Rough figures, taken from calculations and perturbed at random.

For the lowest energy found relative to the nearest pair (charge +1, 4.87 Å apart) for Al on Hf's site next to a vacancy of O in monoclinic HfO2 (P21/c), the approximate DFT-r2SCAN value is about 0.82 eV.
Result for a Sn–Hf defect pair (SnGa–HfGa) in beta-gallium oxide (C2/m), approximate DFT-HSE06 level, binding energy (positive if they attract) (Fermi level at mid-gap): -0.26 eV.
Going by approximate DFT-r2SCAN, the vacancy formation energy for the Ga–vacancy pair moving on the W sublattice in bcc tungsten (Im-3m) should be about 4.0 eV.
Approximate DFT-r2SCAN segregation energy (from the interior of Si) for interstitial H at the Si/Si0.75Ge0.25(001) interface (incorporated dose: 0.83x10^14 at/cm2) (remark: the alloy is an ordered stand-in): about 0.02 eV.
This section concerns S(i) diffusion in zinc-blende ZnTe (F-43m, q = -2), whose migration barrier (in all three dimensions) in approximate DFT-r2SCAN is about 1.1 eV.
Question: For the junction between AlSb and AlGaSb (Al content 6.25%) on GaSb(001), what is the electron barrier from the first layer into the second in approximate HSE06 with spin–orbit coupling? Answer: about -0.5 eV.
The approximate r²SCAN+rVV10 with HSE06 band edges result for the valence offset (film less substrate) of InGaO3 (11-20) [P6_3/mmc] covered by AgAlSe2 (101) [I-42d] is 1.94 eV.
